Surrogate-model predictions

compound	space group	system	theory	remark	result
cubic carbon	Fd-3m	(Mn_{i} + Sn_{C}) complex	surrogate HSE06 hybrid DFT	-	binding energy (positive if they attract) (Sn_C(0) + Mn_i(+1) → Sn_C–Mn_i(+1)) 0.72 eV
β-Ga2O3	C2/m	Si on Ga's site next to Te on O's site	ML-predicted HSE06 hybrid DFT	-	binding energy (positive if they attract) (Si_Ga(+1) + Te_O(+4) → Si_Ga–Te_O(+5)) -1.34 eV
silicon	-	(C_{i} + Ag_{Si}) complex	ML-estimated HSE06 hybrid DFT	-	binding energy (positive if they attract) (between neutral defects) 1.44 eV
monoclinic IGZO	P2/m	(Ge_{Zn} + As_{Zn}) complex, compositionally ordered alloy	estimated HSE06 hybrid DFT	shallow levels aren't counted	transition level above valence band (+3/+2) 2.83 eV
β-silicon nitride	-	(Be_{i} + Hf_{Si}) complex	ML-predicted HSE06 hybrid DFT	shallow levels aren't counted	transition level above valence band (0/-1) 4.75 eV
monoclinic hafnium oxide	-	(Re_{Hf} + As_{O}) complex	surrogate HSE06 hybrid DFT	shallow levels aren't counted	transition level above valence band (+4/+2) 1.54 eV
rhombohedral lanthanum aluminate	R-3c	(V_{Al} + Se_{O}) complex	ML-estimated HSE06 hybrid DFT	-	binding energy (positive if they attract) (Fermi level at mid-gap) 1.02 eV
cubic scandium oxide	Ia-3	vacancy-mediated C diffusion on the Sc sublattice, bixbyite, charge state -2	ML-predicted HSE06 hybrid DFT	-	migration barrier 2.41 eV
alpha-Al2O3	R-3c	Sn on Al's site next to interstitial O	ML-HSE06 hybrid DFT	-	binding energy (positive if they attract) (Sn_Al(+1) + O_i(+1) → Sn_Al–O_i(+2)) -0.35 eV
zinc oxide	-	(Cr_{i} + As_{O}) complex	estimated HSE06 hybrid DFT	-	binding energy (positive if they attract) (between neutral defects) 1.89 eV
cubic indium oxide	-	(P_{In} + F_{O}) complex	ML-estimated HSE06 hybrid DFT	-	binding energy (positive if they attract) (between neutral defects) 0.63 eV
tetragonal rutile tin dioxide	-	(La_{Sn} + Ca_{Sn}) complex	ML-HSE06 hybrid DFT	-	binding energy (positive if they attract) (Ca_Sn(0) + La_Sn(0) → Ca_Sn–La_Sn(0)) 1.4 eV